Task: estimate the ML-r²SCAN+rVV10 shifted to the HSE06 gap result for RbNaSrCl4 in Imma.
Answer: Abbe number 47.5

Q: What does ML-r²SCAN+rVV10 shifted to the HSE06 gap give for Rb2Na4TlBSe6 in Pmmn?
A: The Abbe number is 7.2.

Task: estimate the ML-r²SCAN+rVV10 shifted to the HSE06 gap result for NaAg2At4RhBr8 in P21/c.
Answer: Abbe number 5.93

Task: estimate the ML-r²SCAN+rVV10 shifted to the HSE06 gap result for C18H20Cu2O6S2 in C2.
Answer: Abbe number 18.9

Task: estimate the ML-r²SCAN shifted to the HSE06 gap result for LaIn(AsO4)2 in I-4.
Answer: Abbe number 37.9

Task: estimate the ML-r²SCAN shifted to the HSE06 gap result for NiSrTiO4 in I4mm.
Answer: Abbe number 21.1

Task: estimate the ML-r²SCAN+rVV10 shifted to the HSE06 gap result for Na2KCl3 in Immm.
Answer: Abbe number 50.7

Q: What does ML-r²SCAN shifted to the HSE06 gap give for EuZrS3 in P21/c?
A: The Abbe number is 7.4.

Q: What does ML-r²SCAN shifted to the HSE06 gap give for RbK2LuTa2O8 in P-3m1?
A: The Abbe number is 44.7.

Q: What does ML-r²SCAN+rVV10 shifted to the HSE06 gap give for Cs2Np3F17 in P42/mmc?
A: The Abbe number is 44.3.

Task: estimate the ML-r²SCAN shifted to the HSE06 gap with spin–orbit coupling result for TlBiI2Br2F2 in R3m.
Answer: Abbe number 5.99

Q: What does ML-r²SCAN shifted to the HSE06 gap with spin–orbit coupling give for LiY3O4Br2 in Amm2?
A: The Abbe number is 38.5.

Q: What does ML-r²SCAN shifted to the HSE06 gap give for K2(H3PO4)(SeO4) in Pc?
A: The Abbe number is 70.

Task: estimate the ML-r²SCAN shifted to the HSE06 gap result for Ba10(TaO4)6S in P-3.
Answer: Abbe number 27.5

Task: estimate the ML-r²SCAN+rVV10 shifted to the HSE06 gap result for ordered Cs0.5Na0.5Br in Cmcm.
Answer: Abbe number 36.5

Q: What does ML-r²SCAN+rVV10 shifted to the HSE06 gap give for Ca2SnSe4 in Pnma?
A: The Abbe number is 9.6.

Q: What does ML-r²SCAN shifted to the HSE06 gap give for KLiPtF6 in P312?
A: The Abbe number is 52.6.

Task: estimate the ML-r²SCAN shifted to the HSE06 gap result for CaBeP2O7 in P-1.
Answer: Abbe number 85

Q: What does ML-r²SCAN+rVV10 shifted to the HSE06 gap give for K2CuBr3 in Pnma?
A: The Abbe number is 30.3.

Task: estimate the ML-r²SCAN shifted to the HSE06 gap result for Rb2CsGa3F12 in R-3m.
Answer: Abbe number 98

Task: estimate the ML-r²SCAN+rVV10 shifted to the HSE06 gap result for K2BeTe2 in C2.
Answer: Abbe number 12.6

Task: estimate the ML-r²SCAN shifted to the HSE06 gap result for Cs6NpO6 in R-3.
Answer: Abbe number 30.8

Q: What does ML-r²SCAN shifted to the HSE06 gap give for ZnGa2Se3S in P-1?
A: The Abbe number is 11.8.

Task: estimate the ML-r²SCAN+rVV10 shifted to the HSE06 gap result for C26H27NBa4 in P1.
Answer: Abbe number 19.9

Q: What does ML-r²SCAN shifted to the HSE06 gap give for Na4Y(CO3)3F in Cc?
A: The Abbe number is 66.

Task: estimate the ML-r²SCAN+rVV10 shifted to the HSE06 gap result for RbNbOBr4 in C2.
Answer: Abbe number 7.8

Q: What does ML-r²SCAN shifted to the HSE06 gap give for CsBa2TaH3F13 in P1?
A: The Abbe number is 88.

Q: What does ML-r²SCAN+rVV10 shifted to the HSE06 gap give for Si10H10Rb2O3 in P21?
A: The Abbe number is 13.4.

Q: What does ML-r²SCAN+U+rVV10 shifted to the HSE06 gap give for AlReCl4 in C2/m?
A: The Abbe number is 11.8.

Task: estimate the ML-r²SCAN+rVV10 shifted to the HSE06 gap result for C12H10CoCl6O6 in P21/c.
Answer: Abbe number 32.2

Q: What does ML-r²SCAN+rVV10 shifted to the HSE06 gap give for (Ir2H5N4)(NO3) in Cc?
A: The Abbe number is 8.1.

Q: What does ML-r²SCAN+rVV10 shifted to the HSE06 gap give for K5TlBr6 in C2/m?
A: The Abbe number is 28.2.